# Learned estimates of DFT results for materials that may not exist

According to ML-HSE06, LaZn₁₄Se₈N₅ in #1 has an estimated band gap of 1.66 eV.

At the ML-r²SCAN level, Hf₄Sc₄CSe₄ in #194 shows a plasma frequency of 2.33 eV.

According to ML-r²SCAN, Sr₂Th₃Al₁₁Cu₄Ir₆ in #129 has a shear modulus of 47.7 GPa.

According to ML-r²SCAN, Y₉Ti₂Zn₃Cu₃Ge₁₀ in #107 has a bulk modulus of 90 GPa.